Surrogate-model predictions

Calculations on B$_{27}$-TiB(101) deposited on cubic Nb$_3$Ge(111) with ML-predicted r²SCAN+rVV10 yield a work of separation per unit area of 4.85 J/m2. With ML-predicted r²SCAN+rVV10, we obtain for Cmcm VB(010) on P63/mmc Dy(0001) a work of separation per unit area of 3.83 J/m2. With ML-predicted r²SCAN+rVV10, we obtain for AgAlTe2(110) on a BaNiO3(10-10) substrate a work of separation per unit area of 0.33 J/m2. Calculations on Pm-3m TmMg(100) on Fm-3m ZrN(100) with ML-predicted r²SCAN+rVV10 yield a work of separation per unit area of 2.19 J/m2. With ML-predicted r²SCAN+rVV10, we obtain for P6/mmm HfB2(10-11) on P63mc GaN(10-10) (remark: this method failed a lab check: work of separation) a work of separation per unit area of 2.28 J/m2. Calculations on pyrochlore La$_2$Zr$_2$O$_7$(110) deposited on cubic HfPdSn(110) with ML-predicted r²SCAN+rVV10 yield a work of separation per unit area of 1.28 J/m2. With ML-predicted r²SCAN+rVV10, we obtain for hexagonal GaS(0001) deposited on rhombohedral B$_6$P(10-11) a work of separation per unit area of 1.03 J/m2. Calculations on cubic SrF$_2$(111) deposited on monoclinic CaGa$_4$O$_7$(110) with ML-predicted r²SCAN+rVV10 yield a work of separation per unit area of 0.99 J/m2. Calculations on cubic Fe(110) deposited on cubic TiW(100) [bcc (100)] with ML-predicted r²SCAN+rVV10 yield a work of separation per unit area of 4.57 J/m2. Calculations on cubic GeTe(100) deposited on rhombohedral CuRhO$_2$(01-12) with ML-predicted r²SCAN+rVV10 yield a work of separation per unit area of 1.56 J/m2. Calculations on L12 NbIr$_3$(111) deposited on rhombohedral In$_6$WO$_{12}$(0001) with ML-predicted r²SCAN+rVV10 (remark: this method failed a lab check: work of separation) yield a work of separation per unit area of 1.85 J/m2. With ML-predicted r²SCAN+rVV10, we obtain for hexagonal MnSb(10-10) deposited on hexagonal Ru(0001) a work of separation per unit area of 2.91 J/m2. Calculations on Cu$_3$Au(111) bonded to rutile-structured IrO$_2$(100) with ML-predicted r²SCAN+rVV10 (remark: this method has passed no lab check, and failed one on pairs that react) yield an interface separation energy of 2.28 J/m2. Calculations on monoclinic Ni$_3$Sn$_4$(001) deposited on L12 VRh$_3$(110) with ML-predicted r²SCAN+rVV10 yield a work of separation per unit area of 3.62 J/m2. With ML-predicted r²SCAN+rVV10, we obtain for hexagonal TiB$_2$(0001) deposited on rhombohedral MgCN$_2$(11-20) (remark: this method failed a lab check: work of separation) a work of separation per unit area of 2.47 J/m2. With ML-predicted r²SCAN+rVV10, we obtain for tetragonal AgAlSe$_2$(101) deposited on tetragonal AgInS$_2$(101) a work of separation per unit area of 0.87 J/m2. With ML-predicted r²SCAN+rVV10, we obtain for L12 HfIr$_3$(111) deposited on tetragonal Ga$_2$AsP(100) [zincblende (110)] (remark: this method failed a lab check: work of separation) a work of separation per unit area of 2.91 J/m2. Calculations on hexagonal Hf(10-10) deposited on tetragonal CuBSe$_2$(110) with ML-predicted r²SCAN+rVV10 (remark: this method failed a lab check: work of separation) yield a work of separation per unit area of 2.39 J/m2. With ML-predicted r²SCAN+rVV10, we obtain for orthorhombic Pd$_7$Se$_4$(110) deposited on orthorhombic HfGeTe$_4$(010) (remark: this method failed a lab check: work of separation) a work of separation per unit area of 0.78 J/m2. With ML-predicted r²SCAN+rVV10, we obtain for C2/m Ni3Sn4(20-1) on P-6m2 TaN(10-11) a work of separation per unit area of 3.5 J/m2. Calculations on CuPd(110) bonded to B-terminated aluminium diboride-structured AlB$_2$(0001) with ML-predicted r²SCAN+rVV10 (remark: this method has passed no lab check, and failed one on pairs that react) yield an interface separation energy of 3.29 J/m2. With ML-predicted r²SCAN+rVV10, we obtain for La(001) bonded to CuAl2-structured Mo$_2$B(101) (remark: this method has passed no lab check, and failed one on pairs that react) an interface separation energy of 3.23 J/m2. Calculations on cubic LaNi$_2$(111) deposited on orthorhombic Hf$_3$AlN(021) with ML-predicted r²SCAN+rVV10 yield a work of separation per unit area of 2.68 J/m2. Calculations on trigonal Co$_2$AlSi$_2$(0001) deposited on tetragonal W$_5$Si$_3$(110) with ML-predicted r²SCAN+rVV10 yield a work of separation per unit area of 3.64 J/m2. With ML-predicted r²SCAN+rVV10, we obtain for cubic LaPd$_3$(110) deposited on fcc Cu(111) a work of separation per unit area of 3.04 J/m2. Calculations on cubic KMgF$_3$(100) deposited on orthorhombic KNbO$_3$(100) with ML-predicted r²SCAN+rVV10 yield a work of separation per unit area of 0.84 J/m2. With ML-predicted r²SCAN+rVV10, we obtain for R-3c Ga2O3(01-12) on Fm-3m HfO2(110) a work of separation per unit area of 2.1 J/m2. With ML-predicted r²SCAN+rVV10, we obtain for hexagonal ScTe(10-10) deposited on rhombohedral RbHoSe$_2$(11-20) (remark: this method failed a lab check: work of separation) a work of separation per unit area of 0.52 J/m2. Calculations on cubic LaS(100) deposited on C49 ZrSi$_2$(001) with ML-predicted r²SCAN+rVV10 yield a work of separation per unit area of 1.43 J/m2. Calculations on MAX-phase V$_2$GaC(0001) deposited on cubic Laves phase HfMo$_2$(110) with ML-predicted r²SCAN+rVV10 yield a work of separation per unit area of 4.78 J/m2. With ML-predicted r²SCAN+rVV10, we obtain for bcc Li(100) deposited on tetragonal Ba$_4$As$_2$O(001) (remark: this method failed a lab check: work of separation) a work of separation per unit area of 0.66 J/m2. Calculations on AlB2-type YSi$_2$(11-20) deposited on hcp Os(0001) with ML-predicted r²SCAN+rVV10 yield a work of separation per unit area of 3.55 J/m2.